Estimates, from a fitted model

# ML-estimated transverse sound velocity [mm/μs]; ML-estimated formation enthalpy [eV per atom]; ML-estimated total thermal conductivity [W m⁻¹ K⁻¹]; ML-estimated Young modulus [GPa]
Ni1.84Co0.16SiO4: 4.10 -2.1 5.8 222
LuNO4: 2.43 -1.8 3.73 87
copper silver indium telluride Cu0.84Ag0.16InTe2: 1.78 -0.32 2.32 49.6
Ag2Se0.92S0.08: 1.19 -0.12 0.261 32.6
Sc3Ge4Co4: 3.32 -0.67 6.4 192
LuFe0.95Rh0.05Sb: 2.22 -0.64 3.13 117
V5Cd3 intermetallic: 2.55 0.08 14.8 128
Ti5Co6 intermetallic (Cmmm): 3.00 -0.35 23.9 157
lutetium cobalt antimonide LuCoSb: 2.30 -0.70 2.64 139
cesium bismuth selenide Cs3BiSe4: 1.14 -1.0 0.51 16.2
rubidium mercury chloride Rb2HgCl4: 1.13 -1.6 0.62 12.3
niobium germanide Nb17Ge31: 3.73 -0.38 15.1 288
Zr5In3 intermetallic: 2.55 -0.42 4.33 124
LiLu2TaO6: 2.87 -3.4 2.82 181
Ti0.4Si0.6N: 6.0 -1.3 31.4 324
TmAsAg: 2.24 -0.9 1.45 115
nickel boride Ni0.25B0.75: 5.2 -0.13 43.1 324
MnIn2 intermetallic: 2.17 -0.08 10.4 89
P63/mmc Zr3GeC2: 4.19 -1.0 27.4 281
In2V2GeO6: 3.18 -2.0 2.63 162
iron ruthenium nitride Fe2RuN: 3.11 -0.09 13.1 228
Cs9Fe4Cl21: 1.45 -1.8 0.91 17.5
P63/m Ba3Rh(CN)3: 2.09 -0.65 1.87 54
BiSbYO4Br: 2.33 -2.2 1.54 92